Surrogate-model predictions

Within ML-predicted HSE06, the O vacancy beside substitutional N on the O sublattice in monoclinic HfO2 is found to have a binding energy of the pair in charge state 0 of 0.44 eV.